Estimated by a model fitted to DFT

crystal, system, method, result
4H-SiC, P_C-Co_i pair, ML-HSE06, fixed-charge binding energy (q = +3) -1.01 eV
polar orthorhombic HfO2, complex of scandium in place of one hafnium atom and tin on the hafnium site, estimated HSE06, binding energy (attraction positive) for Sc_Hf(-1) + Sn_Hf(0) → Sc_Hf–Sn_Hf(-1) 0.05 eV